Approximate values: calculated results with some random noise added.

Method: approximate HSE06; property: binding energy (energy cost of separating the pair) for neutral pair from neutral constituents; structure: a Ge–P defect pair (Ge(C)–P(C)) in cubic diamond (carbon); value: about -1.39 eV.
System: a Zr–H defect pair (Zr(Sc)–H(i)) in cubic scandium oxide (Ia-3); functional: approximate HSE06; metastable (0/-1) thermodynamic transition level above the valence band edge: about 5.59 eV.
At the approximate HSE06 level, the segregation energy from bulk Ge for Sb_Ge at the GaAs/Ge(001) heterointerface (1.55×10¹⁴ per cm²) is -0.07 eV.
For the Si-on-Si0.75Ge0.25(001) heterojunction with C incorporated on an interfacial Ge or Si lattice site (1.66×10¹⁴ per cm²) (remark: the alloy is an ordered stand-in), the approximate HSE06 shift of ΔEv and ΔEc (Si − Si0.75Ge0.25) is about -0.02 eV.
Result for Hf diffusing interstitially in rutile germanium dioxide (P42/mnm, 4+ charge state) (remark: In r2SCAN a form with the displaced host atom further from the guest, or the host further rearranged, lies up to 0.7 eV below the lowest compact form), approximate HSE06 level, migration barrier Em in the [0 0 1] direction: about 1.95 eV.
Turning to a Si–vacancy defect pair (Si(In)–V(In)) in indium phosphide (remark: Si_In–v_In can rearrange into a lower defect), the approximate r²SCAN (0/-1) thermodynamic transition level above the valence band edge amounts to -0.10 eV.
Applied to vacancy-assisted diffusion of substitutional Ca on Al sites in aluminum nitride (4- charge state) (remark: The guest and the vacancy have formal charges of one sign, so they may repel, and be kept together only by the definition), approximate r²SCAN gives the highest saddle-point energy for solute jumps as 0.38 eV.
We report the approximate r²SCAN segregation energy from bulk Si for Na_i at the Ge/Si(001) heterointerface (1.69×10¹⁴ per cm²) as about -0.31 eV.
According to approximate r²SCAN+rVV10 with HSE06 band edges, the conduction band offset (HfNI relative to PtSe2) for HfNI/PtSe2 bilayer equals about 0.28 eV.
Our approximate r²SCAN estimate of the highest saddle-point energy for solute jumps for vacancy-assisted diffusion of substitutional Cl on O sites in β-gallium oxide (C2/m, 3+ charge state) (remark: The guest and the vacancy have formal charges of one sign, so they may repel, and be kept together only by the definition) is 1.41 eV.
If you need the valence band offset (Zn0.625Cd0.375Se relative to MgS0.3125Se0.6875) for Zn0.625Cd0.375Se/MgS0.3125Se0.6875 on a (001) InP substrate, approximate HSE06 + spin-orbit coupling gives 1.1 eV.
Approximate PBE0 predicts the binding energy (energy cost of separating the pair) for (N(O)–V(O))⁺¹ from N(O)⁻¹ + V(O)⁺² for a N–vacancy defect pair (N(O)–V(O)) in bixbyite indium oxide (Ia-3) to be about 1.22 eV.
As for the Sn-for-Ga or Sn-for-In substitution at the heterointerface of In0.25Ga0.75N on (0001)-oriented GaN (2.85×10¹⁴ per cm²), the E(Ga site, 1st atomic layer of GaN) − E(main interface site) with approximate r²SCAN comes out at about 0.02 eV.
[approximate r²SCAN] The work of adhesion Wad for rigid separation for crystalline CuNi on amorphous HfSiO4 with 2 O/nm² between them (remark: a learned potential made the glass) is 1.06 J/m².
In the approximate HSE06 description of Mg in place of Ge or Si at the interface of Ge on Si(110) (1.59×10¹⁴ per cm²), the E(Ge site, 2nd atomic layer of Ge) − E(main interface site) is 0.00 eV.
The approximate HSE06 + spin-orbit coupling value of the conduction band offset (In0.375Ga0.625P relative to Si0.0625Ge0.9375) for Si0.0625Ge0.9375/In0.375Ga0.625P on a (110) AlAs0.5P0.5 substrate (remark: this method failed a lab check: barrier for electrons) is 0.26 eV.
The short answer is that the approximate HSE06 binding energy (energy cost of separating the pair) for neutral pair from neutral constituents for a F–S defect pair (F(N)–S(N)) in gallium nitride is 0.5 eV.
